## trigonal SrPtIn2 (P312)
ML-r2SCAN+rVV10 results
shear modulus: 27.8 GPa

## trigonal IrAs4Te7 (P-3m1)
ML-r2SCAN+D4 results
shear modulus: 21.3 GPa

## orthorhombic Ag7Al4S10 (Ibam)
ML-r²SCAN results
bulk modulus: 58 GPa

## cubic Sr3Cd3Ru4O14 (F-43m)
ML-r²SCAN results
resistivity at 300 K: 110 μΩ cm

## monoclinic Ba3Ca2Hf3Zr2F30 (P2_1/c), (10-2)-oriented surface, from the bulk band edges
ML-r²SCAN results
ionization potential: 9.32 eV

## monoclinic ZnSiBiP (Cc)
ML-G0W0 with spin-orbit coupling results
estimated band gap: 0.78 eV

## hexagonal In8Cu3AgTe2 (P-6m2)
ML-r2SCAN+D4 results
shear modulus: 18.8 GPa

## amorphous Y69Zr17Nb14 oxide
ML-r2SCAN with HSE06's shift results
remark: a learned potential made the glass; this method failed a lab check
estimated Tauc gap: 4.63 eV

## monoclinic Pu2Si3H11I7 (P2_1/c), (100)-oriented surface, from the bulk band edges
ML-HSE06 results
ionization potential: 6.47 eV

## α-AlAsO4 (0001)/kesterite Cu2ZnSnS4 (001) heterostructure
ML-r2SCAN+rVV10 with HSE06 band edges results
valence offset (film less substrate): -3.61 eV

## tetragonal MgF2 (100)/trigonal SiO2 (10-10)
ML-r2SCAN+rVV10 results
remark: this method failed a lab check
work of separation: 2.32 J/m²

## orthorhombic perovskite-type LaScO3 (010) covered by Pb (001)
ML-r2SCAN+rVV10 with HSE06 band edges results
electron barrier: 2.67 eV

## triclinic Sr4ZnIr3O12 (P-1), neutral O vacancy, O-rich
ML-r²SCAN results
formation energy: 2.94 eV

## triclinic Li6B6Se15S5 (P-1), (012)-oriented surface, from the bulk band edges
ML-HSE06 results
ionization potential: 5.82 eV

## trigonal Ti2NbCN2 (P-3m1)
ML-r2SCAN, quasi-harmonic to first order results
mean linear thermal expansion at 300 K by r2SCAN: 7.2 10⁻⁶/K

## triclinic NaPr(SeO4)2 (P-1), neutral Se vacancy, Se-rich
ML-r²SCAN results
formation energy: 5.99 eV